crystal	space group	case	theory	result
PdN2O6	P2_1/c	T = 300 K	ML-r2SCAN+rVV10	isotopically pure lattice thermal conductivity 2.72 W/(m K)
WHfLi2N4	Pc	T = 300 K	ML-r²SCAN	isotopically pure lattice thermal conductivity 11.1 W/(m K)
Mg2AlGaCoNi3O9	C2/c	at 300 K	ML-r²SCAN	isotopically pure lattice thermal conductivity 24.7 W/(m K)
MoLa2O6	P2_1/c	T = 300 K	ML-r²SCAN	isotopically pure lattice thermal conductivity 1.70 W/(m K)
Co2K3F7	C2	T = 300 K	ML-r2SCAN+U	isotopically pure lattice thermal conductivity 1.84 W/(m K)
Cu2ZnSiTeS3	Cm	at 300 K	ML-r²SCAN	isotopically pure lattice thermal conductivity 5.6 W/(m K)
La2ScH6I3	Pnnm	at 300 K	ML-r2SCAN+rVV10	isotopically pure lattice thermal conductivity 2.65 W/(m K)
GaSr3N3	P6_3/m	T = 300 K	ML-r²SCAN	isotopically pure lattice thermal conductivity 5.3 W/(m K)
GaPbAsO5	P3m1	T = 300 K	ML-r²SCAN	isotopically pure lattice thermal conductivity 1.51 W/(m K)
YSF	P4/nmm	at 300 K	ML-r²SCAN	isotopically pure lattice thermal conductivity 5.6 W/(m K)
Sr2P2Se6	Pm	T = 300 K	ML-r2SCAN+rVV10	isotopically pure lattice thermal conductivity 0.82 W/(m K)
RhGdO3	R-3	-	ML-r²SCAN	mean lattice thermal conductivity with one isotope of each element at 300 K by the Boltzmann equation in r2SCAN 9.3 W/(m K)
LuRbS2	R-3m	T = 300 K	ML-r²SCAN	isotopically pure lattice thermal conductivity 4.6 W/(m K)
Na6RbSbO6	C2	-	ML-r²SCAN	mean lattice thermal conductivity with one isotope of each element at 300 K by the Boltzmann equation in r2SCAN 2.42 W/(m K)
HgNa2Te	Fm-3m	-	ML-r²SCAN	mean lattice thermal conductivity with one isotope of each element at 300 K by the Boltzmann equation in r2SCAN 0.63 W/(m K)
PdFeTi2Sb2	I-42d	T = 300 K	ML-r²SCAN	isotopically pure lattice thermal conductivity 10.3 W/(m K)